CaMg4AlIn2Te2O4 [P-4m2] by ML-r2SCAN meta-GGA → average interband ε₂ between 800 and 2500 nm 4.8
Y2Ru2Al [C2/c] by ML-r2SCAN meta-GGA → average interband ε₂ between 800 and 2500 nm 35.6
Fe2W3Mo [Cmmm] by ML-r2SCAN meta-GGA → average interband ε₂ between 800 and 2500 nm 54.4
tetragonal PdPtCu2 [P4/mmm, no. 123] by ML-r2SCAN meta-GGA → average interband ε₂ between 800 and 2500 nm 29.5
orthorhombic Cu2Ga3Sn3 [Pmmm, no. 47] by ML-r2SCAN meta-GGA → average interband ε₂ between 800 and 2500 nm 73.0
hexagonal SrNi6As4 [P-6m2, no. 187] by ML-r2SCAN meta-GGA → average interband ε₂ between 800 and 2500 nm 35.9
orthorhombic Nb12Rh3V [Pmmm, no. 47] by ML-r2SCAN meta-GGA → average interband ε₂ between 800 and 2500 nm 73.5
trigonal SnIrPd [P-3m1, no. 164] by ML-r2SCAN meta-GGA → average interband ε₂ between 800 and 2500 nm 31.6
orthorhombic ZrRu4Ga [Cmmm, no. 65] by ML-r2SCAN meta-GGA → average interband ε₂ between 800 and 2500 nm 50.7
tetragonal Ba2SnBi4 [I4/mmm, no. 139] by ML-r²SCAN+rVV10 → average interband ε₂ between 800 and 2500 nm 32.7
TaCoIr [C2/m] by ML-r2SCAN meta-GGA → average interband ε₂ between 800 and 2500 nm 33.4
orthorhombic Sr3CoCu [Pmmn, no. 59] by ML-r2SCAN meta-GGA → average interband ε₂ between 800 and 2500 nm 27.6
Sc2Ru5SnSi2 [P4/mbm] by ML-r2SCAN meta-GGA → average interband ε₂ between 800 and 2500 nm 18.4
RhLa2GaO [P4/mmm] by ML-r2SCAN meta-GGA → average interband ε₂ between 800 and 2500 nm 26.5
triclinic Ta3Nb8Pt2 [P-1, no. 2] by ML-r2SCAN meta-GGA → average interband ε₂ between 800 and 2500 nm 73.1
rhombohedral NiRh3B3 [R-3, no. 148] by ML-r2SCAN meta-GGA → average interband ε₂ between 800 and 2500 nm 41.7
Y2RuSn2 [C2/m] by ML-r2SCAN meta-GGA → average interband ε₂ between 800 and 2500 nm 26.0
rhombohedral SrIrInGa [R3m, no. 160] by ML-r2SCAN meta-GGA → average interband ε₂ between 800 and 2500 nm 28.8
trigonal Na2Y7 [P-3m1, no. 164] by ML-r²SCAN+rVV10 → average interband ε₂ between 800 and 2500 nm 29.5
tetragonal Y5InTe4 [I4/m, no. 87] by ML-r²SCAN+rVV10 → average interband ε₂ between 800 and 2500 nm 11.7
orthorhombic CaFe2P4 [Fddd, no. 70] by ML-r2SCAN meta-GGA → average interband ε₂ between 800 and 2500 nm 14.8
tetragonal Ag2SnP2 [I-42d, no. 122] by ML-r2SCAN meta-GGA → average interband ε₂ between 800 and 2500 nm 3.8
monoclinic Hf3TiN [C2/m, no. 12] by ML-r2SCAN meta-GGA → average interband ε₂ between 800 and 2500 nm 33.1
tetragonal Ca2Au3Zn5 [P-4m2, no. 115] by ML-r2SCAN meta-GGA → average interband ε₂ between 800 and 2500 nm 47.9
Ni2RuZnN [P4/mmm] by ML-r2SCAN meta-GGA → average interband ε₂ between 800 and 2500 nm 31.3
orthorhombic Sr2CaIr [Amm2, no. 38] by ML-r²SCAN+rVV10 → average interband ε₂ between 800 and 2500 nm 22.0
monoclinic La2Co2Ge [C2/c, no. 15] by ML-r2SCAN meta-GGA → average interband ε₂ between 800 and 2500 nm 38.7
cubic TaCo4Ga [F-43m, no. 216] by ML-r2SCAN meta-GGA → average interband ε₂ between 800 and 2500 nm 50.9
orthorhombic Y4ScAlO [Cmcm, no. 63] by ML-r2SCAN meta-GGA → average interband ε₂ between 800 and 2500 nm 31.7
CrNi2Ag [P21/m] by ML-r2SCAN meta-GGA → average interband ε₂ between 800 and 2500 nm 54.8
rhombohedral La4N3H [R-3m, no. 166] by ML-r2SCAN meta-GGA → average interband ε₂ between 800 and 2500 nm 9.0
ErSc6CoC6 [R3m] by ML-r2SCAN meta-GGA → average interband ε₂ between 800 and 2500 nm 19.4